Approximate values from a learned model for known or invented materials (not first-principles results):

When monolayer GeSe on NiSi2(111) is calculated with ML-r2SCAN+rVV10, the unrelaxed work of separation is 1.09 J/m².
When 1L-ZrSe₃ in contact with Ti (101̄1) is calculated with ML-r2SCAN+rVV10, the unrelaxed work of separation is 5.41 J/m².